Output of a DFT surrogate for known or invented materials (not calculations):

ML-r²SCAN run on Y₃RuPt₂ (P4/mmm) finished: bare plasma frequency ω_pl = 5.06 eV
ML-r²SCAN run on largely disordered Fe₃Ni/a-HfO₂ interface, with 7 interfacial O atoms per nm² (remark: a learned potential made the glass) finished: unrelaxed work of separation = 2.65 J/m2
ML-HSE run on Na₂BaFeTa₂O₈ (C2/m) finished: ε_∞ = 4.02
an ML model of a dielectric-dependent hybrid + spin-orbit coupling run on junction between SrZrO₃ and PbTiO₃ on KTaO₃(001) (remark: this method failed a lab check) finished: electron barrier from SrZrO₃ into PbTiO₃ = -1.95 eV